A fitted model's guesses for real and hypothetical materials (not simulated directly):

| crystal | symmetry | system | functional | azimuthally averaged tensile surface stress [N/m] |
|---|---|---|---|---|
| Li3Bi2 | R-3m | (0001) surface | ML-DFT (r2SCAN) | 0.2 |
| monoclinic zinc dibromide (ZnBr2) | C2/m | (201)-oriented surface | ML-r2SCAN+rVV10 | 0.1 |
| rhombohedral BaCu4As2 (barium copper arsenide) | R-3m | (01-12)-oriented surface | ML-DFT (r2SCAN) | 0.5 |
| tetragonal calcium titanium oxide (CaTiO3) | I4/mcm | (100)-oriented surface | ML-DFT (r2SCAN) | 0.5 |
| triclinic LaSc2O6 (lanthanum scandium oxide) | P-1 | (001)-oriented surface | ML-DFT (r2SCAN) | 1.3 |
| monoclinic NaPrO2 (sodium praseodymium oxide) | P2_1/c | (102)-oriented surface | ML-DFT (r2SCAN) | 0.5 |
| orthorhombic Ca3SiO | Pnma | (001)-oriented surface | ML-r2SCAN+rVV10 | 0.6 |
| orthorhombic Sr2PO3N | Pnma | (011)-oriented surface | ML-DFT (r2SCAN) | 0.7 |